Estimated by a model fitted to DFT

ML-hybrid DFT (HSE06) predicts that Ag on Si's site next to interstitial Cr in diamond cubic Si (Fd-3m) has a pair binding energy (positive if bound) for Ag_Si[0] + Crᵢ[+] ⇌ (Ag_Si-Crᵢ)[+] of 1.03 eV.
estimated hybrid DFT (HSE06) predicts that the complex formed by As substituting for In and Sn substituting for In in c-In₂O₃ has a pair binding energy (positive if bound) for As_In[0] + Sn_In[+] ⇌ (As_In-Sn_In)[+] of 0.08 eV.
ML-estimated hybrid DFT (HSE06) predicts that the complex formed by Cd substituting for Hf and Ti substituting for Hf in ferroelectric orthorhombic HfO₂ has a pair binding energy (positive if bound) for Cd_Hf[2-] + Ti_Hf[-] ⇌ (Cd_Hf-Ti_Hf)[3-] of -0.18 eV.
estimated hybrid DFT (HSE06) gives the complex formed by Bi substituting for C and a native C interstitial in 4H-SiC a pair binding energy (positive if bound) for Fermi level at the conduction band minimum of 0.92 eV.
ML-hybrid DFT (HSE06) predicts that the complex formed by As substituting for Mg and Cl substituting for O in cubic MgO (No. 225) has a pair binding energy (positive if bound) for As_Mg[+] + Cl_O[+] ⇌ (As_Mg-Cl_O)[2+] of 0.04 eV.
ML-predicted hybrid DFT (HSE06) predicts that the complex formed by Li substituting for Si and an O-site vacancy in low quartz (SiO₂) has a pair binding energy (positive if bound) for Li_Si[3-] + V_O[0] ⇌ (Li_Si-V_O)[3-] of 0.87 eV.
surrogate hybrid DFT (HSE06) predicts that the complex formed by Li substituting for Zn and Mo substituting for Zn in wurtzite ZnO (No. 186) has a pair binding energy (positive if bound) for Fermi level in the middle of the gap of 1.05 eV.
estimated hybrid DFT (HSE06) predicts that F on Ge's site next to Sn on Ge's site in diamond-cubic Ge (Fd-3m) has a pair binding energy (positive if bound) for F_Ge[-] + Sn_Ge[0] ⇌ (F_Ge-Sn_Ge)[-] of 0.74 eV.
estimated hybrid DFT (HSE06) gives the complex formed by a Be-site vacancy and K at an interstitial site in alpha-BeO a pair binding energy (positive if bound) for V_Be[-] + Kᵢ[+] ⇌ (V_Be-Kᵢ)[0] of 2.43 eV.
ML-hybrid DFT (HSE06) gives Cl on As's site next to a vacancy of As in zinc-blende GaAs (F-43m) a pair binding energy (positive if bound) for neutral defects of 1.4 eV.
ML-hybrid DFT (HSE06) gives the complex formed by Be at an interstitial site and H at an interstitial site in monoclinic ordered Hf₀.₅Zr₀.₅O₂ (No. 7) (an ordered alloy) a pair binding energy (positive if bound) for Fermi level in the middle of the gap of -0.21 eV.
ML-estimated hybrid DFT (HSE06) predicts that Si on Ge's site next to Te on O's site in alpha-quartz GeO2 (P3121) has a pair binding energy (positive if bound) for Si_Ge[0] + Te_O[0] ⇌ (Si_Ge-Te_O)[0] of -0.07 eV.